Machine-learning estimates, not calculations

Task: estimate the ML-estimated r2SCAN+rVV10 result for P63/mmc Cr2AlC(0001) on Immm RbO(001) (remark: this method failed a lab check: work of separation).
Answer: interfacial work of separation 0.63 J m⁻²